YRh(1 1 0) surface (space group #221) by ML-r²SCAN -> E_ads(H) from r2SCAN -0.95 eV
Sr3Hf2O7 (space group #139) by ML-r²SCAN (remark: without LO-TO splitting) -> ω_max(Γ) 747 cm^-1
Te3VNi2(1 1 0) surface (space group #42) by ML-r²SCAN -> vacuum work function 4.86 eV
Al2TiO5(1 2 1) surface (space group #62) by ML-r²SCAN -> ionization potential (IP) 7.32 eV
CaZn3S4 (space group #215), H interstitial (H(i)) by ML-r²SCAN+rVV10 with HSE06 band edges (remark: further charges may be stable) -> charge-state transition level (0/+1) referenced to the VBM 2.26 eV
Ge18Sb33Si20Te29 glass by ML-r²SCAN+rVV10 (remark: a learned potential made the glass) -> energy of formation ΔEf 0.10 eV per atom
Ti2Mn5NbAlO13 (space group #15) by ML-r²SCAN+U and HSE06 -> static dielectric constant 27.0
ML GaS on an Y(0001) electrode by ML-r²SCAN+rVV10 -> rigid work of separation 5.50 J/m2
SrPb2BiAuS5 (space group #8), Au vacancy (VAu) by ML-r²SCAN with HSE06 band edges (remark: further charges may be stable) -> charge-state transition level (-1/0) referenced to the VBM 0.03 eV
LaCu2As2O4Se2 (space group #12) by ML-HSE -> predicted band-gap energy 0.06 eV
Ba3Zn (space group Cmcm), (011) surface by ML-r²SCAN -> E_ads(C) from r2SCAN 2.72 eV
Zr2O2N (space group #164) by ML-HSE -> predicted band-gap energy 0.00 eV